Learned estimates of DFT results for real and hypothetical materials (not calculations).

[ML-DFT-r2SCAN] Fe1 Hf3 Sc1 Ti1 (space group P4/mmm, #123): plasma frequency along the direction where it is highest = 3.26 eV
[ML-r2SCAN+rVV10] Rb1 Te2 U1 (space group R-3m, #166): plasma frequency along the direction where it is highest = 0.79 eV
[ML-DFT-r2SCAN] Al1 Ca1 Ga1 Pt2 (space group I-4m2, #119): plasma frequency along the direction where it is highest = 6.36 eV
[ML-DFT-r2SCAN] Ca2 Ga3 Sr2 (space group C2/m, #12): plasma frequency along the direction where it is highest = 3.69 eV
[ML-DFT-r2SCAN] CuNi2Ge8 (space group C2/m): plasma frequency along the direction where it is highest = 4.84 eV
[ML-DFT-r2SCAN] V5Mo2Cr (space group I4/mmm): plasma frequency along the direction where it is highest = 6.56 eV
[ML-DFT-r2SCAN] BaSr2Ni9 (space group R-3m): plasma frequency along the direction where it is highest = 2.91 eV
[ML-DFT-r2SCAN] Ge2 Ir2 Mn1 Ni2 Zr1 (space group P-4m2, #115): plasma frequency along the direction where it is highest = 3.52 eV
[ML-DFT-r2SCAN] Cu4 Ga3 Sc3 W1 (space group P-1, #2): plasma frequency along the direction where it is highest = 3.32 eV
[ML-r2SCAN+U] B15 Ba1 Fe5 Sr4 (space group P4/mmm, #123): plasma frequency along the direction where it is highest = 1.56 eV
[ML-DFT-r2SCAN] Cu2 Ge3 Ta3 (space group Cmcm, #63): plasma frequency along the direction where it is highest = 3.36 eV
[ML-DFT-r2SCAN] Na1 P2 Se6 Yb1 (space group P-1, #2): plasma frequency along the direction where it is highest = 0.77 eV
[ML-DFT-r2SCAN] Ba2 Bi1 Mg4 Si3 (space group P-4m2, #115): plasma frequency along the direction where it is highest = 4.81 eV
[ML-DFT-r2SCAN] Ca4PdCo (space group C2/c): plasma frequency along the direction where it is highest = 2.50 eV
[ML-DFT-r2SCAN] Nb3Zn5Cu5Ag3 (space group Cmmm): plasma frequency along the direction where it is highest = 5.01 eV
[ML-DFT-r2SCAN] Bi6 Pt3 Rh1 Ru1 Sn2 (space group P3, #143): plasma frequency along the direction where it is highest = 3.73 eV
[ML-DFT-r2SCAN] Al9 B2 La1 (space group I4_1/amd, #141): plasma frequency along the direction where it is highest = 4.35 eV
[ML-DFT-r2SCAN] ZrMnCuSi2 (space group I-4m2): plasma frequency along the direction where it is highest = 2.55 eV
[ML-DFT-r2SCAN] Au8 Ca1 Hf2 Mg4 Y1 (space group R3c, #161): plasma frequency along the direction where it is highest = 4.50 eV
[ML-DFT-r2SCAN] Fe5Be2Si (space group I4/mcm): plasma frequency along the direction where it is highest = 4.26 eV
[ML-DFT-r2SCAN] In8 Pd4 Y1 (space group I4/mmm, #139): plasma frequency along the direction where it is highest = 4.80 eV
[ML-DFT-r2SCAN] Cu3 Fe1 Y1 (space group I4mm, #107): plasma frequency along the direction where it is highest = 3.98 eV
[ML-DFT-r2SCAN] Sc1 Si4 Sr1 Ta10 Zn4 (space group P4/m, #83): plasma frequency along the direction where it is highest = 3.14 eV
[ML-DFT-r2SCAN] Ge1 Sb1 Sc4 Te2 (space group P2/m, #10): plasma frequency along the direction where it is highest = 3.48 eV
[ML-DFT-r2SCAN] ordered AuIn0.75Al0.25 (space group R3, #146): plasma frequency along the direction where it is highest = 6.16 eV
[ML-DFT-r2SCAN] Ca2 In1 Ir2 (space group Immm, #71): plasma frequency along the direction where it is highest = 4.60 eV
[ML-DFT-r2SCAN] CoCu4Pd14Se4S7 (space group Imma): plasma frequency along the direction where it is highest = 2.44 eV
[ML-DFT-r2SCAN] Ag2 Eu1 Ge2 (space group I4/mmm, #139): plasma frequency along the direction where it is highest = 4.59 eV
[ML-DFT-r2SCAN] FRh2Ge2 (space group I4/mmm): plasma frequency along the direction where it is highest = 5.25 eV
[ML-r2SCAN+rVV10] CaSnSb2 (space group I4/mcm): plasma frequency along the direction where it is highest = 2.46 eV
[ML-DFT-r2SCAN] La2 Y5 (space group C2/c, #15): plasma frequency along the direction where it is highest = 2.02 eV
[ML-DFT-r2SCAN] Rb7Sr2Re2AuO5 (space group P-3m1): plasma frequency along the direction where it is highest = 1.54 eV